Predictions of a model fitted to DFT for real and hypothetical materials (not calculations).

ML-r²SCAN with HSE06 band edges predicts that N-terminated diamond(001) with an YNi5 overlayer (remark: this method failed a lab check) has a barrier height ΦBn of 3.36 eV. ML-r²SCAN with HSE06 band edges gives AlN(0001) with an Au2Pb overlayer (remark: this method failed a lab check) a barrier height ΦBn of 2.24 eV.